# Estimates from a network trained on simulations for materials that may not exist (not simulated directly)

Formula; Symmetry; Case; Functional; κ_lat (grain size 100 nm) [W m⁻¹ K⁻¹]
orthorhombic Ba2InAlO5; Cmc2_1, orthorhombic; T = 300 K; ML-DFT (r2SCAN); 2.0
orthorhombic calcium dihydride; Pnnm, orthorhombic; T = 300 K; ML-r2SCAN+rVV10; 12
monoclinic Ba2Ni3F10; C2/m, monoclinic; T = 300 K; ML-r2SCAN+U; 1.3
monoclinic BAl3N4; Cm, monoclinic; T = 300 K; ML-DFT (r2SCAN); 31
Sm2NiPtO6; P21/c; at 300 K; ML-r2SCAN+U; 3.8
Rb2LiTlRhOF7; Cmc21; at 300 K; ML-DFT (r2SCAN); 0.8
orthorhombic Fr2CsNi3As3O12; Amm2, orthorhombic; T = 300 K; ML-r2SCAN+U; 1.2
trigonal germanium(II) selenide; P3m1, trigonal; T = 300 K; ML-r2SCAN+rVV10; 5
orthorhombic CsYFeS3; Cmcm, orthorhombic; T = 300 K; ML-r2SCAN+rVV10; 1.8
orthorhombic Ra4Ti3O10; Pnna, orthorhombic; T = 300 K; ML-DFT (r2SCAN); 1.8
monoclinic CuGa2SbSe2; P2_1/m, monoclinic; T = 300 K; ML-DFT (r2SCAN); 2.9
tetragonal Sr3Se2S; I4/mmm, tetragonal; T = 300 K; ML-r2SCAN+rVV10; 5
ZnSb2Se4; Pnma; at 300 K; ML-DFT (r2SCAN); 0.8
Zn2OSe; I-42d; at 300 K; ML-DFT (r2SCAN); 6
tetragonal ordered MgSe0.5S0.5; I-42d, tetragonal; T = 300 K; ML-r2SCAN+rVV10; 7
rhombohedral KBiTe2; R-3m, rhombohedral; T = 300 K; ML-r2SCAN+rVV10; 1.3
CuZn2GaS4; I-42m; at 300 K; ML-DFT (r2SCAN); 5
monoclinic Bi3Te3I2BrO6; Cm, monoclinic; T = 300 K; ML-DFT (r2SCAN); 0.8
trigonal BiInTeSe6; P-31c, trigonal; T = 300 K; ML-DFT (r2SCAN); 0.9
rhombohedral Ba3BiYS6; R-3c, rhombohedral; T = 300 K; ML-r2SCAN+rVV10; 1.2
monoclinic Bi3AsS3; Cm, monoclinic; T = 300 K; ML-r2SCAN+rVV10; 1.1
orthorhombic PtCr4GeS8; Pmc2_1, orthorhombic; T = 300 K; ML-DFT (r2SCAN); 3.6
tetragonal YZnSbO; P4/nmm, tetragonal; T = 300 K; ML-DFT (r2SCAN); 2.2
orthorhombic ordered Na3MoBr1.5Cl1.5O3; C222_1, orthorhombic; T = 300 K; ML-DFT (r2SCAN); 0.5